Surrogate-model predictions

estimated r²SCAN+rVV10 predicts that Fm-3m CaSe(100) on R-3m KHoS2(0001) has a work of separation of 0.21 J/m².
estimated r²SCAN+rVV10 gives tetragonal Sn(100) on rhombohedral NaNO<sub>3</sub>(11-20) (remark: this method failed a lab check: work of separation) a work of separation of 0.3 J/m².
estimated r²SCAN+rVV10 gives tetragonal CuAl<sub>2</sub>(211) on cubic TaIr<sub>3</sub>(111) a work of separation of 4.28 J/m².
estimated r²SCAN+rVV10 predicts that tetragonal VNi<sub>3</sub>(001) on trigonal CdAs<sub>2</sub>O<sub>6</sub>(10-12) (remark: this method failed a lab check: work of separation) has a work of separation of 3.38 J/m².
estimated r²SCAN+rVV10 predicts that C2/m Ni3Sn4(20-1) on Pnma PtSi(101) has a work of separation of 2.47 J/m².
estimated r²SCAN+rVV10 predicts that hexagonal HfB<sub>2</sub>(11-20) on hexagonal ZrB<sub>2</sub>(10-11) has a work of separation of 4.09 J/m².
estimated r²SCAN+rVV10 gives hexagonal LiPd(0001) on tetragonal ZnSnAs<sub>2</sub>(110) (remark: this method failed a lab check: work of separation) a work of separation of 1.91 J/m².
estimated r²SCAN+rVV10 predicts that tetragonal Mo<sub>5</sub>Ge<sub>3</sub>(110) on cubic Au(110) has a work of separation of 3.07 J/m².
estimated r²SCAN+rVV10 predicts that P-6m2 ZrTe(10-11) on Pnma HfSi(210) has a work of separation of 2.27 J/m².
estimated r²SCAN+rVV10 gives Cu(111)/YPO<sub>4</sub>(100) (zircon structure) (remark: this method failed a lab check: a work of adhesion's change between two substrates) a work of separation of 0.76 J/m².
estimated r²SCAN+rVV10 predicts that cubic LaPt<sub>2</sub>(110) on cubic ScPtSb(110) (remark: this method failed a lab check: work of separation) has a work of separation of 2.27 J/m².
estimated r²SCAN+rVV10 predicts that tetragonal AuBr(001) on TiO<sub>2</sub>(100) [P4<sub>2</sub>/mnm] has a work of separation of 0.2 J/m².
estimated r²SCAN+rVV10 gives Pmmn Ag3Sn(100) on Pm-3n V3Ge(110) a work of separation of 3.06 J/m².
estimated r²SCAN+rVV10 predicts that cubic Pd(100) on tetragonal CoPt(100) has a work of separation of 4.1 J/m².
estimated r²SCAN+rVV10 gives P-421c Pd4Se(001) on Im-3m V(110) a work of separation of 4.93 J/m².
estimated r²SCAN+rVV10 gives tetragonal Hf<sub>3</sub>Ge<sub>2</sub>(100) on cubic Rh<sub>2</sub>P(110) a work of separation of 3.64 J/m².
estimated r²SCAN+rVV10 gives Os(0001)/BeO(10−10) (wurtzite structure) (remark: this method failed a lab check: a work of adhesion's change between two substrates) a work of separation of 1 J/m².
estimated r²SCAN+rVV10 gives Au(001)/Y-terminated YB<sub>2</sub>(11−21) (aluminium diboride structure) (remark: this method has passed no lab check, and failed one on pairs that react) a work of separation of 2.97 J/m².
estimated r²SCAN+rVV10 gives tetragonal In(001) on tetragonal PdS(001) (remark: this method failed a lab check: work of separation) a work of separation of 1.74 J/m².
estimated r²SCAN+rVV10 predicts that R-3c Ga2O3(0001) on F-43m ZnTe(111)B has a work of separation of 0.81 J/m².
estimated r²SCAN+rVV10 gives tetragonal V<sub>3</sub>B<sub>2</sub>(201) on cubic YSe(100) a work of separation of 2.04 J/m².
estimated r²SCAN+rVV10 gives Sb(0001)/LaAlO<sub>3</sub>(11−20) (rhombohedral perovskite structure) (remark: this method failed a lab check: a work of adhesion's change between two substrates) a work of separation of 0.38 J/m².
estimated r²SCAN+rVV10 gives cubic V<sub>3</sub>Ge(100) on cubic HfRu(100) a work of separation of 5.39 J/m².
estimated r²SCAN+rVV10 gives tetragonal Ti<sub>2</sub>N(210) on cubic ErAs(100) a work of separation of 2.24 J/m².
estimated r²SCAN+rVV10 gives Fm-3m CoSi2(111) on Fm-3m Rh(110) a work of separation of 4.41 J/m².
estimated r²SCAN+rVV10 predicts that I4/mcm Fe2B(211) on I4/mmm Sm2O2Te(101) (remark: this method failed a lab check: work of separation) has a work of separation of 1.52 J/m².
estimated r²SCAN+rVV10 gives hexagonal Ti<sub>2</sub>GaC(10-10) on orthorhombic BaH<sub>2</sub>(011) (remark: this method failed a lab check: work of separation) a work of separation of 0.99 J/m².
estimated r²SCAN+rVV10 predicts that Hf(0001) on MoC(10−10) (tungsten carbide structure) (remark: this method has passed no lab check, and failed one on pairs that react) has a work of separation of 5.82 J/m².
estimated r²SCAN+rVV10 predicts that tetragonal TiAl(101) on tetragonal ZnSnAs<sub>2</sub>(110) (remark: this method failed a lab check: work of separation) has a work of separation of 1.82 J/m².
estimated r²SCAN+rVV10 gives cubic Ti<sub>2</sub>C(110) on orthorhombic TaNi<sub>3</sub>(010) a work of separation of 4.45 J/m².
estimated r²SCAN+rVV10 predicts that tetragonal RuO<sub>2</sub>(100) on cubic PdAs<sub>2</sub>(110) has a work of separation of 1.85 J/m².
estimated r²SCAN+rVV10 gives cubic TiC(100) on orthorhombic RuGa<sub>2</sub>(111) (remark: this method failed a lab check: work of separation) a work of separation of 2.03 J/m².